Surrogate-model predictions

According to ML-r²SCAN+rVV10, the YB2(11-20)/ZrTe3(001) interface has a work of separation of 1.86 J/m².
At the ML-r²SCAN+rVV10 level, the Hf2Ge(112)/Li(110) interface shows a work of separation of 1.99 J/m².
At the ML-r²SCAN+rVV10 level, the V3Si(100)/ZnF2(100) interface (remark: this method failed a lab check: work of separation) shows a work of separation of 1.95 J/m².
According to ML-r²SCAN+rVV10, the K2MgH4(001)/tetragonal HfO2(001) interface has a work of separation of 0.4 J/m².
At the ML-r²SCAN+rVV10 level, the Pt2Si(112)/NaCl(100) interface (remark: this method failed a lab check: work of separation) shows a work of separation of 0.41 J/m².
At the ML-r²SCAN+rVV10 level, the CuAlTe2(110)/KI(100) interface shows a work of separation of 0.24 J/m².
According to ML-r²SCAN+rVV10, I41md NbAs(103) on Fm-3m PrH2(111) has a work of separation of 1.78 J/m².
At the ML-r²SCAN+rVV10 level, Fd-3m MgCu2(100) on I41/amd Mo2N(001) shows a work of separation of 2.76 J/m².